A fitted model's guesses for known or invented materials (not calculations).

* CsNaO (cesium sodium oxide) (C2/m, #12): ML-HSE06 ε$_{inf}$ 3.20
* BaInAs (barium indium arsenide) (P$\bar{6}$m2, #187): ML-r2SCAN compression modulus 39.1 GPa
* amorphous Ge-S-Sb-Se (13 at.% S, 10 at.% Sb and 9 at.% Se, balance Ge): ML-r2SCAN with HSE06's shift (remark: a learned potential made the glass; this method failed a lab check) estimated optical band gap E$_g$ from the Tauc plot 0.39 eV
* CaFeSi2O6 (P2): ML-r2SCAN+U and HSE06 total (electronic + ionic) dielectric constant 8.6
* NiSi$_3$P$_4$(102) deposited on In(101): ML-r2SCAN+rVV10 (remark: this method failed a lab check) ideal work of separation 1.15 J/m^2
* intermetallic YIn$_2$Sn (I4/mmm, #139): ML-r2SCAN compression modulus 61 GPa
* intermetallic PtZr$_5$ (P$\bar{1}$, #2): ML-PBEsol E$_f$ -0.39 eV per atom
* Ti$_2$CoGe$_2$ (titanium cobalt germanide) (C2/m, #12): ML-r2SCAN estimated E$_g$ 0.00 eV
* amorphous N:H (17 at.% H, mass density 2.417 g cm⁻³): ML-r2SCAN+rVV10 (remark: a learned potential made the glass) energy of formation from the elements 0.09 eV per atom
* interface between TiV and ZrO$_2$, with 4.5 O/nm² at the interface: ML-r2SCAN (remark: a learned potential made the glass) unrelaxed W$_{sep}$ 3.98 J/m^2
* ScTiC$_2$ (scandium titanium carbide) (R$\bar{3}$m, #166), (10$\bar{1}$4) surface plane: ML-r2SCAN vacuum work function 4.45 eV
* stack with a mixed oxide of tin (75%) and radium (25%) between amorphous SiO$_2$ and amorphous HfO$_2$: ML-r2SCAN (remark: a learned potential made the glass; this method failed a lab check; the HfO2 is largely crystalline) V$_t$ shift -0.422 V
* intermetallic Ni$_4$InBi (P$\bar{6}$m2, #187): ML-r2SCAN E$_f$ 0.05 eV per atom
* Sr$_6$MgTa$_4$BeO$_{18}$(010) surface (P$\bar{1}$, #2): ML-RPBE E$_{ads}$ of NH$_3$ (RPBE) -0.84 eV
* Ge$_4$Se$_9$ (Pca2$_1$, #29), selenium-site niobium: ML-HSE06 (remark: further charges may be stable) donor level (+/0) above E$_v$ 1.03 eV
* Be$_3$Al$_3$Ga$_2$Te$_3$P$_5$(01$\bar{1}$2) surface (R3m, #160): ML-RPBE energy of nitrogen adsorption with the revised Perdew–Burke–Ernzerhof (RPBE) functional 0.85 eV